Crystal, Space group, Functional, Work function φ [eV]
(30-1) Hf5S2 surface, #15, ML-r²SCAN, 3.64
(10-12) O6PtSiZn surface, #163, ML-r²SCAN, 6.93